Surrogate-model predictions

Within ML-estimated r2SCAN+rVV10, a film of rhombohedral thallium bismuth sulfide (0001) on cubic zirconia(111) is found to have a separation work of 0.3 J/m2.
Within ML-estimated r2SCAN+rVV10, P-3m1 AgScSe2(10-10) on P63/mmc CuScO2(10-10) is found to have a separation work of 0.9 J/m2.
Within ML-estimated r2SCAN+rVV10, a film of orthorhombic Pt2Ge3(100) on rhombohedral trinickel diselenide (01-12) is found to have a separation work of 1.7 J/m2.
Pm-3m TmMg(100) on Pnma Pd3B(001) was studied in ML-estimated r2SCAN+rVV10, where its separation work equals 3.7 J/m2.
Pnnm OsSb2(101) on Cmc21 Ag2GeS3(100) was studied in ML-estimated r2SCAN+rVV10, where its separation work equals 0.9 J/m2.
R-3m MgAl2Se4(0001) on P21/c La2SiO5(100) was studied in ML-estimated r2SCAN+rVV10, where its separation work equals 0.3 J/m2.
Within ML-estimated r2SCAN+rVV10, a film of D03 triiron silicide (110) on L12 VRh3(100) is found to have a separation work of 5.1 J/m2.
a film of orthorhombic vanadium monoboride (111) on orthorhombic diniobium carbide (100) was studied in ML-estimated r2SCAN+rVV10, where its separation work equals 3.8 J/m2.
Within ML-estimated r2SCAN+rVV10, a film of monoclinic molybdenum dioxide (010) on tetragonal molybdenum disilicide (001) is found to have a separation work of 1.8 J/m2.
a film of anti-Ruddlesden-Popper Ca4P2O(001) on rhombohedral potassium lanthanum sulfide (10-14) was studied in ML-estimated r2SCAN+rVV10, where its separation work equals 1.2 J/m2.
Within ML-estimated r2SCAN+rVV10, Pbca PdS2(001) on I4/mmm Sr2TiO4(001) is found to have a separation work of 0.6 J/m2.
Fm-3m LaS(100) on I-42d MgSiAs2(110) was studied in ML-estimated r2SCAN+rVV10 (remark: this method failed a lab check: work of separation), where its separation work equals 1.3 J/m2.
Within ML-estimated r2SCAN+rVV10, a film of cubic gallium arsenide (100) on cubic iridium triphosphide (100) is found to have a separation work of 1.7 J/m2.
Within ML-estimated r2SCAN+rVV10, Fm-3m Co2MnSi(111) on Pmn21 Ag3PSe4(010) (remark: this method failed a lab check: work of separation) is found to have a separation work of 2.2 J/m2.
a film of rock-salt protactinium nitride (111) on β′-TaRu(101) was studied in ML-estimated r2SCAN+rVV10, where its separation work equals 4.1 J/m2.
Within ML-estimated r2SCAN+rVV10, a film of hexagonal zirconium(10-11) on rhombohedral bismuth telluride (0001) (remark: this method failed a lab check: work of separation) is found to have a separation work of 2.4 J/m2.
Cmcm Zr3AlN(010) on Fm-3m Ag(111) was studied in ML-estimated r2SCAN+rVV10, where its separation work equals 2.9 J/m2.
a film of cubic cesium bromide (110) on orthorhombic barium zinc fluoride (010) was studied in ML-estimated r2SCAN+rVV10, where its separation work equals 0.6 J/m2.
Within ML-estimated r2SCAN+rVV10, a film of hexagonal chromium aluminum carbide (0001) on rhombohedral zinc hexafluorostannate (01-12) (remark: this method failed a lab check: work of separation) is found to have a separation work of 1 J/m2.
R-3m PtCoO2(0001) on P-43m Cu3TaSe4(110) was studied in ML-estimated r2SCAN+rVV10 (remark: this method failed a lab check: work of separation), where its separation work equals 2.1 J/m2.
a film of orthorhombic dimolybdenum carbide (111) on orthorhombic rubidium trisulfide (110) was studied in ML-estimated r2SCAN+rVV10 (remark: this method failed a lab check: work of separation), where its separation work equals 1.6 J/m2.
Within ML-estimated r2SCAN+rVV10, a film of cubic Co2MnGa(110) on zircon-type hafnium silicate (101) (remark: this method failed a lab check: work of separation) is found to have a separation work of 1.3 J/m2.
a film of hexagonal scandium monotelluride (10-13) on cubic strontium fluoride (111) was studied in ML-estimated r2SCAN+rVV10 (remark: this method failed a lab check: work of separation), where its separation work equals 0.8 J/m2.
Within ML-estimated r2SCAN+rVV10, a film of cubic LaPd3(100) on AlB2-type ThNi2(10-11) is found to have a separation work of 3.4 J/m2.
Within ML-estimated r2SCAN+rVV10, a film of tetragonal zirconium monosulfide (001) on tetragonal Zr9S2(001) is found to have a separation work of 1.9 J/m2.
Within ML-estimated r2SCAN+rVV10, a film of cubic rubidium oxide (100) on orthorhombic Li2PdO2(001) is found to have a separation work of 0.4 J/m2.
Within ML-estimated r2SCAN+rVV10, a film of fluorite calcium fluoride (111) on hexagonal thallium indium disulfide (0001) is found to have a separation work of 0.2 J/m2.
Within ML-estimated r2SCAN+rVV10, a film of tetragonal Nb3B2(110) on hexagonal zirconium diboride (10-11) is found to have a separation work of 4.6 J/m2.
Within ML-estimated r2SCAN+rVV10, a film of tetragonal BaNb4O6(001) on cubic cobalt aluminate (100) (remark: this method failed a lab check: work of separation) is found to have a separation work of 2 J/m2.
Within ML-estimated r2SCAN+rVV10, a film of tetragonal Ba2ZrO4(001) on tetragonal tin dioxide (100) is found to have a separation work of 0.7 J/m2.
Within ML-estimated r2SCAN+rVV10, lead(001) on Ti-terminated 211 MAX-type Ti2GaC(0001) (remark: this method has passed no lab check, and failed one on pairs that react) is found to have an ideal work of separation (W_sep) of 2.6 J/m2.
Within ML-estimated r2SCAN+rVV10, iridium(001) on Co2Si-type dinickel silicide (101) (remark: this method has passed no lab check, and failed one on pairs that react) is found to have an ideal work of separation (W_sep) of 4.9 J/m2.